Surrogate-model predictions

At the ML-estimated hybrid DFT (HSE06) level, interstitial tin diffusion in orthorhombic disilicon dinitride oxide (neutral charge state) shows a migration barrier of 0.86 eV.
According to ML-predicted hybrid DFT (HSE06), a tellurium–tin defect pair (Te_{O}–Sn_{Hf}) in monoclinic hafnium oxide [P21/c] has a complex binding energy for Sn_{Hf}²⁻ + Te_{O}⁰ ⇌ (Sn_{Hf}-Te_{O})²⁻ (positive = bound) of 0.81 eV.
According to ML-estimated DFT (r2SCAN), interstitial tin diffusion in zincblende gallium phosphide (4+ charge state) has a migration barrier of 2.15 eV.
At the ML-estimated hybrid DFT (HSE06) level, a hydrogen–phosphorus defect pair (H_{i}–P_{C}) in 3C-silicon carbide shows a complex binding energy for P_{C}⁺ + H_{i}⁺ ⇌ (P_{C}-H_{i})²⁺ (positive = bound) of -0.39 eV.
At the ML-predicted hybrid DFT (HSE06) level, an indium–chlorine defect pair (In_{Al}–Cl_{O}) in alpha-alumina [R-3c] shows a complex binding energy for neutral defects (positive = bound) of 1.22 eV.
According to surrogate hybrid DFT (HSE06), a tantalum–gallium defect pair (Ta_{Zr}–Ga_{Hf}) in monoclinic HZO [Pc] (an ordered alloy) has a complex binding energy for neutral defects (positive = bound) of 4.2 eV.
At the ML-predicted hybrid DFT (HSE06) level, a tin–lanthanum defect pair (Sn_{Zn}–La_{Zn}) in monoclinic IGZO [P2/m] (an ordered alloy) shows a complex binding energy for Fermi energy at mid-gap (positive = bound) of -0.55 eV.
At the estimated hybrid DFT (HSE06) level, vacancy-assisted diffusion of substitutional boron on magnesium sites in rocksalt magnesium oxide (1- charge state) shows a migration barrier of 2.15 eV.
At the estimated hybrid DFT (HSE06) level, Ag on Zr's site next to interstitial C in monoclinic ZrO2 [P21/c] shows a complex binding energy for neutral defects (positive = bound) of 6.7 eV.
According to ML-estimated hybrid DFT (HSE06), a vacancy–arsenic defect pair (V_{Y}–As_{Y}) in cubic yttrium oxide has a complex binding energy for As_{Y}²⁻ + V_{Y}³⁻ ⇌ (As_{Y}-V_{Y})⁵⁻ (positive = bound) of -1.22 eV.
At the ML-estimated hybrid DFT (HSE06) level, a strontium–aluminum defect pair (Sr_{Si}–Al_{Si}) in quartz (silica) [P3221] shows a complex binding energy for neutral defects (positive = bound) of 1.96 eV.
At the ML-hybrid DFT (HSE06) level, a copper–tantalum defect pair (Cu_{i}–Ta_{Ce}) in ceria (CeO2) (remark: shallow levels aren't counted) shows a trap level Et − Ev (+/0) of 3.11 eV.
At the surrogate hybrid DFT (HSE06) level, a copper–niobium defect pair (Cu_{i}–Nb_{B}) in h-boron nitride shows a complex binding energy for Nb_{B}²⁺ + Cu_{i}⁺ ⇌ (Nb_{B}-Cu_{i})³⁺ (positive = bound) of -0.85 eV.
According to ML-hybrid DFT (HSE06), an iron–cadmium defect pair (Fe_{i}–Cd_{Si}) in c-silicon (remark: shallow levels aren't counted) has a trap level Et − Ev (0/-) of 0.85 eV.
According to ML-predicted hybrid DFT (HSE06), a molybdenum–hafnium defect pair (Mo_{Zr}–Hf_{Zr}) in zircon (ZrSiO4) (remark: shallow levels aren't counted) has a trap depth Ec − Et (+/0) of 2.97 eV.
According to ML-hybrid DFT (HSE06), a copper–boron defect pair (Cu_{i}–B_{Ge}) in diamond-cubic germanium has a complex binding energy for B_{Ge}⁻ + Cu_{i}⁺ ⇌ (B_{Ge}-Cu_{i})⁰ (positive = bound) of 0.39 eV.
According to ML-estimated hybrid DFT (HSE06), Ta migration by the interstitial mechanism in BeO [P63mc] (wurtzite, charge +1) has a migration barrier of 1.72 eV.
At the ML-predicted hybrid DFT (HSE06) level, a copper–phosphorus defect pair (Cu_{i}–P_{N}) in hexagonal gallium nitride shows a complex binding energy for neutral defects (positive = bound) of 0.31 eV.
At the ML-hybrid DFT (HSE06) level, a nickel–lanthanum defect pair (Ni_{i}–La_{Sn}) in rutile tin dioxide (remark: shallow levels aren't counted) shows a trap level Et − Ev (2+/+) of 0.5 eV.
At the ML-predicted hybrid DFT (HSE06) level, interstitial Be next to interstitial C in beta-Si3N4 [P63/m] shows a complex binding energy for neutral defects (positive = bound) of 4.06 eV.
At the estimated hybrid DFT (HSE06) level, a copper–aluminum defect pair (Cu_{i}–Al_{In}) in bixbyite indium oxide (remark: shallow levels aren't counted) shows a trap level Et − Ev (3+/2+) of 0.23 eV.
According to estimated hybrid DFT (HSE06), C on O's site next to interstitial F in anatase TiO2 [I41/amd] has a complex binding energy for C_{O}⁴⁺ + F_{i}⁻ ⇌ (C_{O}-F_{i})³⁺ (positive = bound) of 1.09 eV.
At the surrogate DFT (r2SCAN) level, vacancy-assisted diffusion of substitutional aluminum on ruthenium sites in hcp ruthenium shows a migration barrier of 2.12 eV.
At the surrogate hybrid DFT (HSE06) level, a lutetium–hafnium defect pair (Lu_{Al}–Hf_{Al}) in rhombohedral lanthanum aluminate [R-3c] shows a complex binding energy for neutral defects (positive = bound) of 0.06 eV.